| Crystal | Method | Remark | Formation energy E_f [eV atom⁻¹] |
|---|---|---|---|
| amorphous Si39Ge27Ag12Te22 | ML-r²SCAN+rVV10 | a learned potential made the glass | 0.17 |
| amorphous B21Co48Fe24Sc7 alloy | ML-r²SCAN | a learned potential made the glass | -0.05 |
| a-Ga0.41Nb0.37Zr0.22O1.98 | ML-r²SCAN+rVV10 | a learned potential made the glass | -2.72 |
| a-Ti0.9Hf0.1O2 | ML-r²SCAN+rVV10 | a learned potential made the glass | -3.35 |
| amorphous Ge44Sb17Se39 | ML-r²SCAN+rVV10 | a learned potential made the glass | -0.05 |
| amorphous Sb30Se52Te18 | ML-r²SCAN+rVV10 | a learned potential made the glass | -0.09 |
| amorphous Ge39Bi41Se20 | ML-r²SCAN+rVV10 | a learned potential made the glass | 0.00 |
| amorphous Mo39Ta35La26 oxide | ML-r²SCAN+rVV10 | a learned potential made the glass | -2.96 |
| amorphous B18Fe76Lu6 alloy | ML-r²SCAN | a learned potential made the glass | 0.02 |
| a-Si0.54Nb0.26Ta0.2O2.23 | ML-r²SCAN+rVV10 | a learned potential made the glass | -2.93 |
| a-Ge38S35Si3Te24 | ML-r²SCAN+rVV10 | a learned potential made the glass | -0.13 |
| a-Se53Te16W31 | ML-r²SCAN+rVV10 | a learned potential made the glass | -0.38 |
| amorphous Ni53Hf47 oxide | ML-r²SCAN+rVV10 | a learned potential made the glass | -2.88 |
| amorphous Sb47S53 | ML-r²SCAN+rVV10 | a learned potential made the glass | -0.14 |
| a-W0.52Si0.31Ge0.17O2.52 | ML-r²SCAN+rVV10 | a learned potential made the glass | -2.32 |
| a-La0.68Hf0.14Al0.1Si0.08OxNy (N/(N+O) = 0.11) | ML-r²SCAN+rVV10 | a learned potential made the glass | -3.40 |